Surrogate-model predictions

{"formula": "ZrTe(10-11) [P-6m2] deposited on Cu(110) [Fm-3m]", "xc": "estimated r2SCAN+rVV10", "work of separation [J/m^2]": 2.8}
{"formula": "MgCN2(01-12) [R-3m] deposited on GdTaO4(001) [P2/c]", "xc": "estimated r2SCAN+rVV10", "work of separation [J/m^2]": 1}